Estimates, from a fitted model

For each compound: ML-estimated Debye temperature θ_D [K]; ML-estimated incompressibility [GPa]; ML-estimated temperature of fusion [kelvin]
Pt4Ca4P3: 260 101 1648
Re2TmSiC: 310 204 2356
Cu5Cd8: 270 89 850
SnNb2N [P6_3/mmc]: 340 188 1969
Sn3RhGe: 250 93 941
ordered MgI1.5Cl0.5: 170 19.7 897
Tl2SrGeSe4: 150 27.0 1046
Sc6Rh1.75Ir5.25Al16: 390 149 1794
Mg1.86Pd0.14 [P4/mmm]: 370 39.9 836
Fe2Na2Sb2O [I4/mmm]: 240 43.5 1074
Os4LaSi12: 490 185 1939
FeNiEuGe2: 270 75 1366
Bi2Cs2Ba: 100 15.0 975
YSi2Ni2C [I4/mmm]: 460 151 1769
Au0.17Pd0.83Te2: 210 63 986
CoCd9LiAs7: 200 59 1039